Values estimated by a neural network for materials that may not exist.

YCo3O6 (space group C2/m, #12)
functional: ML-r2SCAN+U
remark: without LO-TO splitting
ω_max(Γ): 672 cm^-1

C15H17NO5S2 (space group P21)
functional: ML-r2SCAN+rVV10
remark: without LO-TO splitting
ω_max(Γ): 3255 cm^-1

PdTiSb (space group Pbca)
functional: ML-r²SCAN
remark: without LO-TO splitting
ω_max(Γ): 238 cm^-1

Ba10Lu4O3 (space group I4/mmm, #139)
functional: ML-r2SCAN+rVV10
remark: without LO-TO splitting
ω_max(Γ): 292 cm^-1

MgAl4S7 (space group Pmn21, #31)
functional: ML-r2SCAN+rVV10
remark: without LO-TO splitting
ω_max(Γ): 535 cm^-1

Zn7NiMo8F48 (space group P-31m, #162)
functional: ML-r2SCAN+U
remark: without LO-TO splitting
ω_max(Γ): 679 cm^-1

SrNiF4 (space group Cmc21, #36)
functional: ML-r2SCAN+U
remark: without LO-TO splitting
ω_max(Γ): 513 cm^-1

trilithium tantalate (space group Pmn21, #31)
functional: ML-r²SCAN
remark: without LO-TO splitting
ω_max(Γ): 835 cm^-1